Estimated by a model fitted to DFT

We ran ML-predicted r2SCAN+rVV10 on tetragonal Sr₄As₂O(001)/cubic Ca₃BiN(100) and found that its interfacial work of separation is 0.96 J/m^2.

We ran ML-predicted r2SCAN+rVV10 on P63/mmc Sr(0001) on P63/mmc BaAgP(11-20) (remark: this method failed a lab check: work of separation) and found that its interfacial work of separation is 1.24 J/m^2.